- W2Al3 [P4132]: ML-r²SCAN average linear thermal expansion coefficient at 300 K 7.4 ppm/°C
- In0.1875Al0.8125As0.625Sb0.375/AlAs0.375Sb0.625 heterojunction grown on InAs(110): ML-HSE06 + SOC (remark: this method failed a lab check) conduction band offset ΔEc (positive if lower in In0.1875Al0.8125As0.625Sb0.375) 0.23 eV
- single-layer MoTe2/Pt(100) interface: ML-r²SCAN+rVV10 unrelaxed work of separation W_sep 1.73 J m⁻²
- BaGeOS2 [P212121]: ML-r²SCAN conduction-band effective mass 0.50 m_e
- (102)-oriented CsOCP surface [Pnma], from the bulk band edges: ML-HSE06 ionisation energy 5.37 eV
- Ru2Si(010) with a PtS(110) overlayer: ML-r²SCAN+rVV10 (remark: this method failed a lab check) work of separation W_sep 2.59 J m⁻²
- Hf6NiRh5 [Immm], (121) surface: ML-r²SCAN WF 3.97 eV
- amorphous ZrO2/Co3Be interface: ML-r²SCAN (remark: a learned potential made the glass) unrelaxed work of separation 2.49 J m⁻²